Estimates from a network trained on simulations (not simulated directly):

ML-r2SCAN predicts that Al₂Hf [P6₃/mmc, no. 194] has a bulk resistivity at room temperature of 36.0 uOhm cm.

ML-r2SCAN gives RhSn₅Sr [P4/mmm, no. 123] a bulk resistivity at room temperature of 32.4 uOhm cm.

ML-PBEsol+SOC gives ZrPt2 [Imma] a bulk resistivity at room temperature of 27.9 uOhm cm.

ML-r2SCAN gives Hf4C2As [Cmcm] a bulk resistivity at room temperature of 42.0 uOhm cm.

ML-r2SCAN gives Bi₂Li₂Zr [P3̄m1, no. 164] a bulk resistivity at room temperature of 53 uOhm cm.

ML-r2SCAN predicts that AsFeNbNi [Pmm2, no. 25] has a bulk resistivity at room temperature of 75 uOhm cm.

ML-r2SCAN predicts that CeIr₆Si₂Ta₂ [P2₁3, no. 198] has a bulk resistivity at room temperature of 125 uOhm cm.

ML-r2SCAN gives SmScPd [P-62m] a bulk resistivity at room temperature of 148 uOhm cm.

ML-r2SCAN predicts that Ni₉Zn₂Zr [P4/mmm, no. 123] has a bulk resistivity at room temperature of 19.6 uOhm cm.

ML-PBEsol predicts that GePt₂Rh₂SbTi₂ [P4/mmm, no. 123] has a bulk resistivity at room temperature of 61 uOhm cm.

ML-r2SCAN predicts that AuCSc₂ [P6₃/mmc, no. 194] has a bulk resistivity at room temperature of 53 uOhm cm.

ML-PBEsol+SOC predicts that HfTe₂ [P1̄, no. 2] has a bulk resistivity at room temperature of 72 uOhm cm.

ML-r2SCAN predicts that Al₄Fe₃Mn₂ [I4/mmm, no. 139] has a bulk resistivity at room temperature of 31.2 uOhm cm.

ML-PBEsol+SOC predicts that GdScGa2Pd4 [P63/mmc] has a bulk resistivity at room temperature of 24.1 uOhm cm.

ML-PBEsol gives TiV2Ge3Au6 [Fm-3m] a bulk resistivity at room temperature of 95 uOhm cm.

ML-r2SCAN predicts that AgHf₈Rh₃Zr [I4̄m2, no. 119] has a bulk resistivity at room temperature of 93 uOhm cm.